Calculated results with some random noise added

{"compound": "monoclinic hafnium oxide", "system": "Sc(Hf)–F(O) complex", "method": "approximate hybrid DFT (HSE06)", "(0/-1) CTL above the VBM [eV]": 5.75}